ML estimates for known or invented materials (not calculations):

When CuBaTeF in P4/nmm, tetragonal is calculated with ML-DFT (r2SCAN), the static dielectric constant κ is 12.6. When Cd11SrTe2O16 in Pm, monoclinic is calculated with ML-DFT (r2SCAN), the static dielectric constant κ is 19.6. We ran ML-DFT (r2SCAN) on LiTlMoO4 in Cm and found that its static dielectric constant κ is 12.9. When Al6As4O15 in C2221 is calculated with ML-r2SCAN and r2SCAN+rVV10, the static dielectric constant κ is 6.34. We ran ML-r2SCAN+rVV10 on Ra2NCl in R-3m and found that its static dielectric constant κ is 32.0. When Bi2TeS5 in Pmmn, orthorhombic is calculated with ML-DFT (r2SCAN), the static dielectric constant κ is 70. We ran ML-PBE0 on SnNa2F6 in P21/c, monoclinic and found that its static dielectric constant κ is 5.49. When VTaO5 in Cc, monoclinic is calculated with ML-r2SCAN+U, the static dielectric constant κ is 27.7.